Learned estimates of DFT results for materials that may not exist (not simulated directly):

With ML-r2SCAN meta-GGA, we obtain for ZrTi7Ni5 (Imm2) an electron-phonon resistivity at 300 K of 142 μΩ cm.
Calculations on BaIrGa3 (P-1) with ML-r2SCAN meta-GGA yield a plasma frequency ω_p of 1.95 eV.
With ML-PBE0, we obtain for GeLaNbO6 (P21/c) a predicted VBM–CBM gap of 6.01 eV.
Calculations on InGaAs2(110) contacted by nitinol with ML-r2SCAN meta-GGA yield an interfacial energy of 0.20 J/m2.
With ML-RPBE, we obtain for a (111)-oriented surface of Sm2Sn2O7 (samarium stannate) (Fd-3m) a RPBE ΔE_ads(*N) of 1.52 eV.
Calculations on Au3Hf on amorphous HfO2 with 4.5 O/nm² between them with ML-r2SCAN meta-GGA (remark: a learned potential made the glass; this method failed a lab check) yield an effective work function of 4.52 eV.
With ML-r2SCAN meta-GGA, we obtain for FeLaMgO6Sr (R3) a r2SCAN high-frequency relative permittivity of 6.42.
With ML-HSE06 hybrid DFT, we obtain for Be2BiSbSn (P1) a predicted VBM–CBM gap of 0.55 eV.